ML-r2SCAN+rVV10 with HSE06 band edges predicts that a substitutional C impurity at the Se site in sodium selenide (Na<sub>2</sub>Se) (No. 225) (remark: further charges may be stable) has a (0/+) CTL above the VBM of 1.56 eV.

ML-DFT (r2SCAN) predicts that Al<sub>16</sub>Ce<sub>2</sub>Fe<sub>5</sub>Re (No. 12) has a formation energy per atom of -0.33 eV per atom.

ML-r2SCAN+rVV10 with HSE06 band edges predicts that monolayer WSSe (S side down) on Mg(0001) (remark: this method failed a lab check) has an n-type barrier height of 0.34 eV.

ML-DFT (r2SCAN) predicts that Mn<sub>4</sub>Si<sub>2</sub>Y (No. 136) has an electrical resistivity at 300 K of 91 μΩ cm.

ML-DD-RSH-CAM gives O vacancy in Sr3MnSi2O8 (P-3m1) (remark: further charges may be stable) a (0/+) CTL above the VBM of 3.87 eV.

ML-r2SCAN with HSE06 band edges predicts that interstitial Ge in ZrGeO4 (P-4m2) (remark: further charges may be stable) has a (0/+) CTL above the VBM of 4.03 eV.

ML-r2SCAN+rVV10 with HSE06 band edges predicts that Immm LiC(011) on R32 Ga7Te10(01-12) has a valence band offset (film relative to the substrate) of -2.43 eV.

ML-r2SCAN+rVV10 gives MgCu2-type YNi<sub>2</sub>(110) on tetragonal titanium diantimonide (110) (remark: this method failed a lab check) a work of separation of 3.06 J/m^2.

ML-DFT (r2SCAN) predicts that the (111) surface plane of AgNTe<sub>2</sub> (No. 65) has a DFT-r2SCAN CO adsorption energy of -0.30 eV.

an ML model of a dielectric-dependent hybrid + SOC predicts that a strontium stannate/strontium zirconate heterostructure, pseudomorphic on BiGa<sub>0.75</sub>In<sub>0.25</sub>O<sub>3</sub>(001) (remark: this method failed a lab check) has a conduction band offset (second layer relative to the first layer) of 1.51 eV.

ML-DFT (r2SCAN) gives Ta2MnGa6 (C2/m) a formation energy per atom of -0.14 eV per atom.

ML-DFT (r2SCAN) predicts that As<sub>3</sub>KSi<sub>2</sub> (No. 12) has a bulk modulus B of 33.1 GPa.

an ML model of a learned potential gives a-GeSiTe (atomic ratio Ge:Si:Te = 11:27:62) a density ρ of 4.43 g/cc.

ML-r2SCAN on a learned potential's paths gives Hg migration by the vacancy mechanism in HgP2 (P43212) (charge: 2, path: the easiest) a migration energy barrier of 0.73 eV.

ML-r2SCAN+rVV10 with HSE06 band edges predicts that a monoclinic strontium pyroborate (001)/monoclinic strontium metaniobate (010) junction, fit 2 has a valence band offset (film relative to the substrate) of 0.26 eV.

an ML model of the study of adsorption in HSE06+D4 (starting from r2SCAN's structures) gives the (103) surface plane of Mo<sub>2</sub>N<sub>3</sub>Y (No. 119) a CO adsorption energy (HSE06+D4) of -2.36 eV.

ML-r2SCAN+U gives Cr<sub>4</sub>Cu<sub>2</sub>Fe<sub>3</sub>O<sub>15</sub> (No. 20) a G-modulus of 88 GPa.

ML-DFT (r2SCAN) predicts that pyrochlore bismuth ruthenate has a predicted energy band gap of 0.00 eV.

ML-DFT (r2SCAN) predicts that the (40-1) surface plane of scandium oxyiodide (ScOI) (No. 12) has a surface formation energy of 0.16 J/m^2.

ML-r2SCANh gives InPO4 (I41/a) a total (electronic + ionic) dielectric constant of 12.9.

ML-r2SCAN+rVV10 with HSE06 band edges gives monolayer ZrNCl on ZrSiSe (remark: this method failed a lab check) an n-type barrier height of 0.37 eV.

ML-r2SCAN+U gives Li2FeOsO4 (Imma) a bulk modulus B of 129 GPa.

ML-HSE06 + SOC gives an Al<sub>0.5</sub>Ga<sub>0.5</sub>As<sub>0.75</sub>P<sub>0.25</sub>/In<sub>x</sub>Al<sub>1−x</sub>P (x = 0.625) heterostructure, pseudomorphic on GaAs(001) (remark: this method failed a lab check) a conduction band offset (second layer relative to the first layer) of 0.02 eV.

ML-r2SCAN+rVV10 predicts that a-Si–Al–Ta–O–N (23.1 at.% Si, 9.1 at.% Al, 2.8 at.% Ta, 61.1 at.% O and 3.9 at.% N) (remark: a learned potential made the glass) has a density ρ of 2.90 g/cc.

ML-r2SCAN+rVV10 with HSE06 band edges predicts that a film of titanium aluminide (101) on Al<sub>2</sub>SiO<sub>5</sub>(101) has an n-type barrier height of 2.42 eV.

ML-HSE06 + SOC predicts that an Al<sub>0.25</sub>Ga<sub>0.75</sub>As<sub>0.6875</sub>P<sub>0.3125</sub>/Hg<sub>x</sub>Cd<sub>1−x</sub>Se (x = 0.0625) heterostructure, pseudomorphic on In<sub>0.8125</sub>Ga<sub>0.1875</sub>As(001) (remark: this method failed a lab check) has a valence band offset (first layer relative to the second layer) of 0.74 eV.

ML-r2SCAN+rVV10 gives AgGaMg<sub>2</sub>S<sub>4</sub> (No. 31) (temperature: 300) a Tr(κ<sub>L</sub>)/3 of the isotopically pure material at 300 K (BTE, r2SCAN functional) of 2.66 W m-1 K-1.

ML-r2SCAN with HSE06 band edges gives the zinc oxide (10-10)/strontium monogermanide interface (remark: this method failed a lab check) an n-type barrier height of -0.37 eV.

ML-DFT (r2SCAN) predicts that AcHLiP (No. 129) has a G-modulus of 42.5 GPa.

ML-r2SCAN+rVV10 predicts that bilayer CoCl2 (remark: this method failed a lab check) has a work of separation of 0.207 J/m^2.

ML-DFT (r2SCAN) predicts that calcite-type barium carbonate (at 300 K) has a κ<sub>L</sub> (isotopically pure) of 1.51 W m-1 K-1.

ML-RPBE predicts that the (11-1) surface of Pd4Te3 (C2/c) has an E<sub>vac</sub> − E<sub>F</sub> of 4.65 eV.